Neural-network predictions for possibly hypothetical materials (not calculations).

Calculations on Cs3NaSb2 (C2/c) with ML-r²SCAN+rVV10 yield an estimated direct gap Eg,dir with spin-orbit coupling included of 0.66 eV.